# Values estimated by a neural network for known or invented materials (not simulated directly)

Mo(111) on a NaF(100) substrate / ML-r2SCAN+rVV10 with HSE06 band edges (remark: this method failed a lab check) / electron barrier height: 2.46 eV
InNdI<sub>3</sub>Br [P-1] / ML-hybrid DFT (HSE06) (remark: 4f levels left out) / estimated VBM–CBM gap: 2.85 eV